Surrogate-model predictions

Q: What does ML-estimated hybrid DFT (HSE06) give for the Ga-Ca pair (GaHf–CaHf) in ordered Hf0.5Zr0.5O2 (Pc) (ordered alloy phase)?
A: The binding energy (positive if they attract) (Ca_Hf(0) + Ga_Hf(+1) → Ca_Hf–Ga_Hf(+1)) is 1.16 eV.

Task: estimate the ML-hybrid DFT (HSE06) result for the Fe-C pair (FeAl–CO) in α-aluminium oxide (R-3c).
Answer: binding energy (positive if they attract) (C_O(0) + Fe_Al(0) → C_O–Fe_Al(0)) 1.19 eV

Q: What does estimated hybrid DFT (HSE06) give for the Se-B pair (SeS–BW) in 2H-tungsten disulphide (P6_3/mmc) (remark: shallow levels aren't counted)?
A: The transition level below conduction band (-1/-2) is 0.82 eV.

Task: estimate the ML-predicted hybrid DFT (HSE06) result for Fe on Ga's site next to Si on Ga's site in beta-Ga2O3 (C2/m).
Answer: binding energy (positive if they attract) (Fe_Ga(+1) + Si_Ga(+1) → Fe_Ga–Si_Ga(+2)) -0.23 eV

Q: What does surrogate hybrid DFT (HSE06) give for the Cr-Si pair (Cr_i–Si_O) in hexagonal lanthanum(III) oxide (remark: shallow levels aren't counted)?
A: The transition level above valence band (-1/-2) is 4.09 eV.

Q: What does estimated hybrid DFT (HSE06) give for Pd on Si's site next to Zn on Si's site in diamond cubic Si (Fd-3m)?
A: The binding energy (positive if they attract) (Pd_Si(0) + Zn_Si(-1) → Pd_Si–Zn_Si(-1)) is 1.36 eV.

Q: What does ML-hybrid DFT (HSE06) give for C on Mg's site next to Zr on Mg's site in MgO (Fm-3m) (remark: shallow levels aren't counted)?
A: The transition level above valence band (+1/0) is 4.67 eV.

Task: estimate the ML-hybrid DFT (HSE06) result for the Li-Be pair (Li_i–Be_i) in monoclinic zirconium oxide.
Answer: binding energy (positive if they attract) (Fermi level at the host's own trapped hole's level) -0.17 eV

Q: What does ML-estimated hybrid DFT (HSE06) give for the F-Ba pair (FAs–BaB) in c-boron monoarsenide?
A: The binding energy (positive if they attract) (Ba_B(+1) + F_As(+1) → Ba_B–F_As(+2)) is 2.66 eV.

Task: estimate the ML-hybrid DFT (HSE06) result for the N-Cl pair (NC–ClC) in 4H-carborundum (remark: shallow levels aren't counted).
Answer: transition level above valence band (+1/0) 2.3 eV

Q: What does ML-estimated hybrid DFT (HSE06) give for Cd on Si's site next to interstitial O in β-Si3N4 (P63/m)?
A: The binding energy (positive if they attract) (Cd_Si(-2) + O_i(-2) → Cd_Si–O_i(-4)) is -1.27 eV.

Task: estimate the estimated hybrid DFT (HSE06) result for the vacancy-Al pair (VLa–AlO) in rhombohedral lanthanum aluminum oxide.
Answer: binding energy (positive if they attract) (Al_O(0) + v_La(-3) → Al_O–v_La(-3)) 1.11 eV